Estimates, from a fitted model

Similarly, the ML-estimated band-gap energy of Dy(GaSe2)3 is 3.0 eV.
Similarly, the ML-estimated elastic modulus of Ti₀.₁₇Hf₀.₈₃C₀.₁₄N₀.₇₇ is 304 GPa.